Estimated by a model fitted to DFT

crystal, theory, remark, work of separation [J/m²]
molybdenum phosphide (0001) on a Te4O9(0001) substrate, ML-predicted r2SCAN+rVV10, this method failed a lab check: work of separation, 2.41
tantalum diantimonide (20-1) on a hafnium triselenide (001) substrate, ML-predicted r2SCAN+rVV10, this method failed a lab check: work of separation, 0.37
Pnma NiSi(011) on Pm-3m HoTl(100), ML-predicted r2SCAN+rVV10, -, 3.46
Fm-3m PbTe(110) on P42/nmc ZrO2(100), ML-predicted r2SCAN+rVV10, -, 0.64
CuZn(110)/S-terminated Ti2SC(0001) (211 MAX type) stack, ML-predicted r2SCAN+rVV10, "this method has passed no lab check, and failed one on pairs that react", 1.4
ceria(110) on an ilmenite-type calcium stannate (01-12) substrate, ML-predicted r2SCAN+rVV10, -, 1.37
fcc cobalt(110) on a rhombohedral lanthanum aluminate (11-20) substrate, ML-predicted r2SCAN+rVV10, this method failed a lab check: work of separation, 1.34
tantalum phosphide (001) on an iron platinum (001) substrate, ML-predicted r2SCAN+rVV10, -, 4.84
tin(101) on a thallium(III) fluoride (010) substrate, ML-predicted r2SCAN+rVV10, this method failed a lab check: work of separation, 2.26
Pd7Se4(110) on a diplatinum silicide (112) substrate, ML-predicted r2SCAN+rVV10, -, 2.36
Fm-3m KI(100) on Fm-3m SrO(100), ML-predicted r2SCAN+rVV10, -, 0.29
Pm-3m LaSn3(110) on P6422 TaSi2(10-10), ML-predicted r2SCAN+rVV10, -, 2.45